At the ML-r²SCAN level, Ga6Cu6Si11Ir5O (I-4m2) shows a shear modulus of 63 GPa.
At the ML-r²SCAN level, YCuTe (Pmmn) shows a shear modulus of 24.7 GPa.